Crystal & Functional & Remark & Static relative permittivity ε$_r$ \\
\hline
amorphous Ta62Ti16Mg12Te10 oxide & ML-r²SCAN & a learned potential made the glass & 19.4 \\
amorphous Pt79Co21 oxide & ML-r²SCAN & a learned potential made the glass & 13.3 \\
amorphous Hf89Al11 oxynitride with 10% N & ML-r²SCAN & a learned potential made the glass & 19.4 \\
melt-quenched amorphous Ge$_{18}$Si$_{48}$Se$_{34}$ (at.%) & ML-r²SCAN & a learned potential made the glass & 12.2 \\
amorphous Si52Ba24Al24 oxynitride with 52% N & ML-r²SCAN & a learned potential made the glass & 10.3 \\
melt-quenched amorphous Ge$_{32}$Si$_{21}$Sb$_4$Se$_{43}$ (at.%) & ML-r²SCAN & a learned potential made the glass & 13.9 \\
melt-quenched amorphous (Nb$_2$O$_5$)$_{0.624}$(ZnO)$_{0.205}$(Y$_2$O$_3$)$_{0.085}$(GeO$_2$)$_{0.085}$ & ML-r²SCAN & a learned potential made the glass & 21.3 \\
melt-quenched amorphous Y$_{0.53}$Zr$_{0.47}$O$_{0.814}$N$_{0.614}$ & ML-r²SCAN & a learned potential made the glass & 23.7 \\
melt-quenched amorphous As$_{24}$Sb$_{15}$P$_{15}$Te$_{46}$ (at.%) & ML-r²SCAN & a learned potential made the glass & 32.4 \\
melt-quenched amorphous (SiO$_2$)$_{0.738}$(GeO$_2$)$_{0.193}$(B$_2$O$_3$)$_{0.07}$ & ML-r²SCAN & a learned potential made the glass & 4.01 \\
amorphous Ga62In24W14 oxide & ML-r²SCAN & a learned potential made the glass & 12.6 \\
melt-quenched amorphous Ga$_{32}$Sn$_{15}$Se$_{53}$ (at.%) & ML-r²SCAN & a learned potential made the glass & 18.1 \\
amorphous Si56Hf38La6 oxide & ML-r²SCAN & a learned potential made the glass & 8.8 \\
melt-quenched amorphous (SiO$_2$)$_{0.663}$(ZrO$_2$)$_{0.194}$(B$_2$O$_3$)$_{0.091}$(Al$_2$O$_3$)$_{0.051}$ & ML-r²SCAN & a learned potential made the glass & 5.61 \\
melt-quenched amorphous (Ta$_2$O$_5$)$_{0.346}$(CaO)$_{0.462}$(La$_2$O$_3$)$_{0.192}$ & ML-r²SCAN & a learned potential made the glass & 18.1 \\
melt-quenched amorphous Sn$_{19}$Ge$_{32}$Si$_6$Te$_{43}$ (at.%) & ML-r²SCAN & a learned potential made the glass & 34.4 \\
melt-quenched amorphous (TiO$_2$)$_{0.816}$(La$_2$O$_3$)$_{0.098}$(B$_2$O$_3$)$_{0.052}$(ZrO$_2$)$_{0.034}$ & ML-r²SCAN & a learned potential made the glass & 26.8 \\
melt-quenched amorphous B$_{0.67}$Si$_{0.33}$O$_{0.85}$N$_{0.543}$ & ML-r²SCAN & a learned potential made the glass & 4.43 \\
melt-quenched amorphous Ge$_{38}$Te$_{41}$Se$_{21}$ (at.%) & ML-r²SCAN & a learned potential made the glass & 20.3 \\
melt-quenched amorphous (SiO$_2$)$_{0.824}$(B$_2$O$_3$)$_{0.112}$(P$_2$O$_5$)$_{0.065}$ & ML-r²SCAN & a learned potential made the glass & 3.79 \\
melt-quenched amorphous ZrO$_2$–SiO$_2$ (85 mol% ZrO$_2$, 15 mol% SiO$_2$) & ML-r²SCAN & a learned potential made the glass & 20.2 \\
melt-quenched amorphous (Bi$_2$O$_3$)$_{0.504}$(PbO)$_{0.496}$ & ML-r²SCAN & a learned potential made the glass & 22.1 \\
melt-quenched amorphous (In$_2$O$_3$)$_{0.55}$(SiO$_2$)$_{0.45}$ & ML-r²SCAN & a learned potential made the glass & 12.3 \\
melt-quenched amorphous Y$_{50}$Si$_{22}$Te$_{28}$ (at.%) & ML-r²SCAN & a learned potential made the glass & 18.2 \\